Values estimated by a neural network (not simulated directly):

Calculations on the interface between V3Si and ZnTe (001) with ML-r2SCAN with HSE06 band edges (remark: this method failed a lab check) yield an electron barrier of 1.46 eV. With ML-r2SCAN with HSE06 band edges, we obtain for the interface between YPd3 and F-terminated diamond (001) (remark: this method failed a lab check) an electron barrier of 0.65 eV. Calculations on the interface between SrGe and c-BN (110) with ML-r2SCAN with HSE06 band edges (remark: this method failed a lab check) yield an electron barrier of 1.48 eV. With ML-r2SCAN with HSE06 band edges, we obtain for Hf2Ga3 on N-terminated diamond(001) (remark: this method failed a lab check) an electron barrier of 3.40 eV. Calculations on MgLa on β-Ga2O3(-201) with ML-r2SCAN with HSE06 band edges (remark: this method failed a lab check) yield an electron barrier of -0.33 eV. Calculations on the interface between TiSe and ZnO (0001) with ML-r2SCAN with HSE06 band edges (remark: this method failed a lab check) yield an electron barrier of -0.74 eV. With ML-r2SCAN with HSE06 band edges, we obtain for the interface between ScCu2Ga and InAs (110) (remark: this method failed a lab check) an electron barrier of -0.65 eV. With ML-r2SCAN with HSE06 band edges, we obtain for the interface between PdZn and ZnO (0001) (remark: this method failed a lab check) an electron barrier of 0.15 eV.